Estimated by a model fitted to DFT

polar orthorhombic HfO2, P substituting for O and Te substituting for O on neighbouring sites | surrogate HSE06 | complex binding energy for total charge +1: 1.51 eV
2H-WSe2 in P63/mmc, Te_Se-Ni_i pair | ML-predicted HSE06 (remark: shallow levels aren't counted) | +1/0 charge-state transition energy above the VBM: 0.76 eV
LiTaO3, +1 state of interstitially diffusing B, rhombohedral | ML-r2SCAN | hopping barrier for long-range diffusion: 1.12 eV
InGaZnO4 in P2/m, substitutional S on the O site adjacent to substitutional Ta on the In site, an ordered alloy | surrogate HSE06 | binding energy for all-neutral constituents: -0.14 eV
α-Al2O3, oxygen atom at an interstitial site beside zinc replacing an aluminum atom | ML-predicted HSE06 | binding energy of the complex formed via Zn_Al(-1) + O_i(0) → Zn_Al–O_i(-1): 0.25 eV
anatase TiO2, complex of La substituting for Ti and a Sn_Ti substitution | surrogate HSE06 | defect-pair binding energy for La_Ti(+2) + Sn_Ti(0) → La_Ti–Sn_Ti(+2): 0.04 eV
diamond, O atom at an interstitial site beside a Co atom occupying a C site | estimated HSE06 (remark: shallow levels aren't counted) | ε(0/-1) above the valence band maximum: 3.17 eV
β-Si3N4, Zn atom occupying a Si site paired with interstitial Be | ML-HSE06 (remark: shallow levels aren't counted) | energy of the +1/0 transition above the valence band top: 0.21 eV
wurtzite BeO, complex of strontium at a beryllium site and a chromium atom at an interstitial site | ML-HSE06 (remark: shallow levels aren't counted) | location of ε(+3/+2) above the valence band edge: 1.82 eV
Hf0.5Zr0.5O2 in hafnia's polar orthorhombic form, with Hf and Zr in alternate (001) planes, complex of Ca substituting for Zr and Si on the O site | ML-estimated HSE06 | binding energy of the complex formed via Ca_Zr(-2) + Si_O(+4) → Ca_Zr–Si_O(+2): 2.03 eV
MgO in Fm-3m, first-neighbour pair formed by a single C atom replacing Mg and the Ni interstitial | ML-predicted HSE06 | binding energy (attraction positive) for C_Mg(0) + Ni_i(0) → C_Mg–Ni_i(0): 2.37 eV
2H-MoS2, O_S-Zn_Mo pair | surrogate HSE06 | complex binding energy, O_S(0) + Zn_Mo(0) → O_S–Zn_Mo(0): 0.38 eV